Predictions of a model fitted to DFT for possibly hypothetical materials:

Within ML-r²SCAN shifted to the HSE06 gap, ordered Li0.5K0.5FeO2 in C2 is found to have an estimated onset above band gap of 0.10 eV. ordered K0.5Li1.5Hf0.75Ti0.25MgTe4 in C2/m was studied in ML-r²SCAN shifted to the HSE06 gap + spin-orbit coupling, where its estimated onset above band gap equals 0.20 eV. C5H18N2O21La6V3 in P1 was studied in ML-r²SCAN+U+rVV10 shifted to the HSE06 gap, where its estimated onset above band gap equals 0.13 eV. Within ML-r²SCAN shifted to the HSE06 gap, Ag2Cu2Y2CeS7 in C2/m is found to have an estimated onset above band gap of 0.19 eV. Within ML-r²SCAN shifted to the HSE06 gap, GaH2P3O10 in P21/c is found to have an estimated onset above band gap of 0.76 eV. Within ML-r²SCAN+rVV10 shifted to the HSE06 gap, Si9H27C15IN6O8 in P21 is found to have an estimated onset above band gap of 0.07 eV. SrGeV2O8 in P-3 was studied in ML-r²SCAN shifted to the HSE06 gap, where its estimated onset above band gap equals 0.13 eV. Within ML-r²SCAN+rVV10 shifted to the HSE06 gap, ordered YNaTe0.5Se1.5 in Cm is found to have an estimated onset above band gap of 0.84 eV. Within ML-r²SCAN+U shifted to the HSE06 gap, KLa2Ti14Br7Cl32 in P212121 is found to have an estimated onset above band gap of 0.08 eV. Gd2SCl4 in C2/c was studied in ML-r²SCAN shifted to the HSE06 gap, where its estimated onset above band gap equals 0.08 eV. Within ML-r²SCAN+rVV10 shifted to the HSE06 gap, Ga2ZnTe2S2 in Cccm is found to have an estimated onset above band gap of 0.41 eV. K2CaMnCl6 in R-3 was studied in ML-r²SCAN+U+rVV10 shifted to the HSE06 gap, where its estimated onset above band gap equals 0.23 eV.